Approximate values from a learned model for known or invented materials (not simulated directly)

ML-r2SCAN run on Nb-Cr-Ag compound Nb₅Cr₄Ag (P4/mmm) finished: elastic constant (C13) = 110 GPa
ML-r2SCAN run on N₄GaSiC₂ (P6̄m2) finished: elastic constant (C13) = 30 GPa
ML-r2SCAN run on La-Rh-Sn-Hf compound La₃Rh₂SnHf₃ (P6̄2m) finished: elastic constant (C13) = 62 GPa
ML-r2SCAN run on LiSn2S4 (R-3m) finished: elastic constant (C13) = 16 GPa
ML-r2SCAN run on LaY4Cd (P4/mmm) finished: elastic constant (C13) = 33 GPa
ML-r2SCAN run on barium gallium tantalum oxide (Ba₂GaTaO₆) (P3̄m1) finished: elastic constant (C13) = 72 GPa
ML-r2SCAN and HSE06 run on MnAg₂GeS₄ (C2/m) finished: elastic constant (C13) = 44 GPa
ML-r2SCAN run on Ni-Rh-Ir compound NiRhIr (P3m1) finished: elastic constant (C13) = 149 GPa
ML-r2SCAN run on nickel tin antimonide (Ni₃Sn₅Sb) (P2/m) finished: elastic constant (C13) = 60 GPa
ML-r2SCAN run on ScY₂Na₃P₂O₁₂ (P1̄) finished: elastic constant (C13) = 61 GPa
ML-r2SCAN run on La-Mg-Ga-Cu compound La₁₂MgGa₂Cu₃ (P2₁/m) finished: elastic constant (C13) = 25 GPa
ML-r2SCAN run on lanthanum holmium scandium arsenide (La₅Ho₂Sc₃As₁₀) (Cm) finished: elastic constant (C13) = 50 GPa
ML-r2SCAN+rVV10 run on C₆H₁₂N₄OSe (P2₁/m) finished: elastic constant (C13) = 9 GPa
ML-r2SCAN run on Ca-Au-Pt compound CaAu₄Pt₂ (Cmmm) finished: elastic constant (C13) = 107 GPa
ML-r2SCAN run on Sc₄GeAsS₂ (P2/m) finished: elastic constant (C13) = 55 GPa
ML-r2SCAN+rVV10 run on Y₆GeSb₂ (Amm2) finished: elastic constant (C13) = 38 GPa
ML-r2SCAN+rVV10 run on Ga₃AsTe₃ (Cm) finished: elastic constant (C13) = 24 GPa
ML-r2SCAN run on Ni-Co-Ga compound Ni₂CoGa₃ (P4/mmm) finished: elastic constant (C13) = 156 GPa
ML-r2SCAN run on Cu-Nb-Rh compound Cu₄NbRh₅ (P4/mmm) finished: elastic constant (C13) = 187 GPa
ML-r2SCAN run on TiNbGaAl (Pmmm) finished: elastic constant (C13) = 105 GPa
ML-r2SCAN run on Gd-Co-Zn compound GdCo₃Zn₂ (P6/mmm) finished: elastic constant (C13) = 74 GPa
ML-r2SCAN run on La2Ni3AlGe4 (P-4m2) finished: elastic constant (C13) = 85 GPa
ML-r2SCAN run on Ba6Sr9Ir10S14O21 (P2/m) finished: elastic constant (C13) = 55 GPa
ML-r2SCAN run on Ag-Mo-Zn compound Ag₆MoZn (I4/mmm) finished: elastic constant (C13) = 99 GPa